These calculated values have been blurred a little, so none is exact

wurtzite GaN [P63mc], Al on Ga's site next to P on N's site by approximate HSE06 => binding energy (positive if they attract) (Fermi level at the valence band's top) -0.25 eV
2H-WSe2 [P63/mmc], Mo on W's site next to N on Se's site by approximate HSE06 => transition level below conduction band (0/-1) 1.03 eV
AlAs (aluminium arsenide), Vac(Al)–H(i) center by approximate HSE06 (remark: v_Al–H_i can rearrange into a lower defect; v_Al can rearrange into a lower defect) => binding energy (positive if they attract) (v_Al(-1) + H_i(-1) → v_Al–H_i(-2)) 2.15 eV
wurtzite AlN [P63mc], Ga on Al's site next to a vacancy of N by approximate HSE06 => transition level above valence band (+1/0) 4.17 eV
zinc-blende SiGe [F-43m], P on Ge's site next to P on Ge's site, an ordered alloy by approximate HSE06 (remark: P_Ge–P_Ge can rearrange into a lower defect) => binding energy (positive if they attract) (P_Ge(+1) + P_Ge(+1) + e⁻ → P_Ge–P_Ge(+1)) -0.07 eV
cubic BAs [F-43m], C on As's site next to a vacancy of B by approximate HSE06 => binding energy (positive if they attract) (between neutral defects) 1.31 eV
alpha-quartz silicon(IV) oxide [P3_221, No. 154], Al(Si)–Mg(Si) center by approximate HSE06 (remark: the host may rearrange around Al_Si–Mg_Si(0); the host may rearrange around Mg_Si(0)) => binding energy (positive if they attract) (Al_Si(0) + Mg_Si(0) → Al_Si–Mg_Si(0)) 1.96 eV
monoclinic HfZrO4 (hafnium zirconate) [Pc, No. 7], La(Hf)–Y(Zr) center, alloy in an ordered configuration by approximate HSE06 => binding energy (positive if they attract) (between neutral defects) 0.65 eV
InP (indium monophosphide), O(P)–O(P) center by approximate HSE06 => binding energy (positive if they attract) (between neutral defects) 0.46 eV
romarchite (tin(II) oxide), In(Sn)–In(Sn) center by approximate HSE06 => binding energy (positive if they attract) (In_Sn(-1) + In_Sn(-1) → In_Sn–In_Sn(-2)) 0.19 eV
2H-moly disulfide, F(S)–Vac(S) center by approximate HSE06 (remark: F_S–v_S(+1) has its parts in two layers) => binding energy (positive if they attract) (F_S(+1) + v_S(0) → F_S–v_S(+1)) -0.11 eV
hexagonal lanthanum sesquioxide, F(O)–Vac(La) center by approximate HSE06 (remark: the host may rearrange around F_O–v_La(+1); F_O–v_La can rearrange into a lower defect; the host may rearrange around v_La(0)) => binding energy (positive if they attract) (F_O(+1) + v_La(0) → F_O–v_La(+1)) 0.26 eV
cubic Y2O3 [Ia-3], Ge on Y's site next to Hf on Y's site by approximate HSE06 (remark: some electrons of Ge_Y(-2) may be the host's own) => binding energy (positive if they attract) (Ge_Y(-2) + Hf_Y(+1) → Ge_Y–Hf_Y(-1)) 0.92 eV
bixbyite In2O3 [Ia-3], N on O's site next to Sn on In's site by approximate HSE06 => transition level above valence band (+1/0) 1.11 eV
monoclinic hafnium(IV) oxide, W(Hf)–Zr(Hf) center by approximate HSE06 => binding energy (positive if they attract) (W_Hf(-1) + Zr_Hf(0) → W_Hf–Zr_Hf(-1)) -0.31 eV
ZnO (zinc monoxide), In(Zn)–Vac(O) center by approximate HSE06 => binding energy (positive if they attract) (In_Zn(+1) + v_O(+2) → In_Zn–v_O(+3)) -0.88 eV
beta-trisilicon tetranitride [P6_3/m, No. 176], B(Si)–O(N) center by approximate HSE06 (remark: the host may rearrange around O_N(0)) => binding energy (positive if they attract) (between neutral defects) 5.42 eV
zircon-type ZrSiO4, N(O)–Y(Zr) center by approximate HSE06 (remark: N_O–Y_Zr(+4) may not be converged; the host may rearrange around N_O–Y_Zr(+1); the host may rearrange around N_O–Y_Zr(+4)) => transition level below conduction band (+4/+1) 5.52 eV
bixbyite scandium sesquioxide, Mg(Sc)–H(i) center by approximate HSE06 => binding energy (positive if they attract) (Fermi level at the conduction band's bottom) -0.1 eV
Si (elemental silicon), Al(Si)–Au(Si) center by approximate HSE06 => binding energy (positive if they attract) (Al_Si(-1) + Au_Si(+1) + h⁺ → Al_Si–Au_Si(+1)) 1.56 eV
rutile tin(IV) oxide, O-vacancy-assisted migration of O-site C, q=0, unpaired electrons: 2 by approximate HSE06 (remark: At the lowest form or the saddle a carrier is only weakly bound, and spreads over much of the supercell) => migration barrier (along [0 0 1]) 2.23 eV
rutile GeO2 [P42/mnm], As on Ge's site next to N on O's site by approximate HSE06 (remark: As_Ge–N_O(+6) may not be converged; As_Ge–N_O(+4) has rearranged away from the named sites; As_Ge–N_O(+4) may not be converged; the host may rearrange around As_Ge–N_O(+6)) => transition level above valence band (+6/+4) 0.41 eV
rhombohedral lanthanum aluminium oxide, Vac(Al)–H(i) center by approximate HSE06 (remark: the host may rearrange around v_Al–H_i(+2); the host may rearrange around v_Al–H_i(+1)) => transition level above valence band (+2/+1) 0.2 eV
4H-carborundum [P6_3mc, No. 186], N(C)–O(C) center by approximate HSE06 => binding energy (positive if they attract) (Fermi level at the conduction band's bottom) 0.7 eV